Machine-learning estimates, not calculations

film of NbRu (101) (P4/mmm) on La2BiO2 (103) (I4/mmm); ML-estimated r2SCAN+rVV10; work of interfacial separation 2.3 J/m2
film of Ca2Ta2O7 (100) (Fd-3m) on NaF (100) (Fm-3m); ML-estimated r2SCAN+rVV10; work of interfacial separation 0.3 J/m2
I4/m Zr5Te4(110) on P42/mnm IrO2(110); ML-estimated r2SCAN+rVV10; work of interfacial separation 2.6 J/m2
film of IrO2 (100) (P4_2/mnm) on RbLaSe2 (10-14) (R-3m); ML-estimated r2SCAN+rVV10 (remark: this method failed a lab check: work of separation); work of interfacial separation 1.4 J/m2
P-6m2 MoC(10-11) on Pnma K2SO4(001); ML-estimated r2SCAN+rVV10 (remark: this method failed a lab check: work of separation); work of interfacial separation 0.7 J/m2
film of MnPt (101) (P4/mmm) on Pd (100) (Fm-3m); ML-estimated r2SCAN+rVV10; work of interfacial separation 4 J/m2
film of Tb (0001) (P6_3/mmc) on ZnGeO3 (0001) (R-3); ML-estimated r2SCAN+rVV10 (remark: this method failed a lab check: work of separation); work of interfacial separation 2.8 J/m2
film of RbLaSe2 (0001) (R-3m) on SrCl2 (111) (Fm-3m); ML-estimated r2SCAN+rVV10; work of interfacial separation 0.2 J/m2